Neural-network predictions for known or invented materials (not calculations)

ML-r²SCAN+rVV10 with HSE06 band edges gives P63/mmc Sm(0001) on I4/mmm Bi2O2S(101) (remark: this method failed a lab check; 4f levels left out) a barrier height ΦBn of -0.65 eV.
ML-r²SCAN+rVV10 with HSE06 band edges predicts that a cubic TiC(100) contact to hexagonal WSe₂(0001) (remark: this method failed a lab check) has a barrier height ΦBn of 0.68 eV.
ML-hybrid DFT (HSE06) predicts that UYPbO₆ (space group P3̄1c) has an estimated E_gap of 2.70 eV.
ML-r²SCAN+rVV10 with HSE06 band edges predicts that C on As's site in InAs (space group P63mc) (remark: further charges may be stable) has a transition level ε(0/−) measured from the VBM of 0.02 eV.
ML-DFT (r2SCAN) gives an amorphous SiO₂/HfO₂ gate stack with 75% In–25% Yb oxide dipole layer (remark: a learned potential made the glass; this method failed a lab check; the HfO2 is largely crystalline) a threshold-voltage change (ΔVTH) of -0.156 V.
ML-DFT (r2SCAN) gives Li₁₂O₄ICl₃ (space group Im3̄m) an electronic contribution to the dielectric constant of 3.16.
ML-hybrid DFT (HSE06) gives Ni₂CaF₆ (space group Pbcn) an estimated E_gap of 6.23 eV.
ML-DFT (PBEsol) predicts that Fe₄LiN₄ (space group I4/m) has a modulus of rigidity (G) of 66 GPa.
ML-DFT (r2SCAN) predicts that the ThBaF₆ (111̄) surface (space group C2/m) (from the bulk band edges) has an ionization potential of 8.95 eV.
ML-DFT (r2SCAN) predicts that Mn2GaP3H2O12 (space group P-1) (remark: without LO-TO splitting) has a highest-frequency Γ mode without LO–TO splitting of 3014 cm⁻¹.
ML-DD-RSH-CAM gives Y-site Mg in YSbSe₃ (space group P2₁/m) (remark: further charges may be stable) a transition level ε(0/−) measured from the VBM of 0.01 eV.
ML-DFT (r2SCAN) predicts that RuFeTa₂As₂ (space group Pm) has a compression modulus of 211 GPa.
ML-DFT (r2SCAN) predicts that CH₅O₃P (space group P2₁/c) (remark: without LO-TO splitting) has a highest-frequency Γ mode without LO–TO splitting of 3287 cm⁻¹.
an ML model of the study of adsorption in HSE06+D4 (starting from r²SCAN's structures) predicts that the GaFe₃N (0001) surface (space group R3̄m) has a S adsorption energy (HSE06+D4) of -2.19 eV.
ML-DFT (r2SCAN) gives In₂Ru₃Nd (space group Cmmm) a compression modulus of 140 GPa.
ML-HSE06 with spin–orbit coupling gives In0.5Al0.5P/GaAs0.8125P0.1875 on GaAs(001) (remark: this method failed a lab check) a conduction band offset of the second layer with respect to the first layer of -0.03 eV.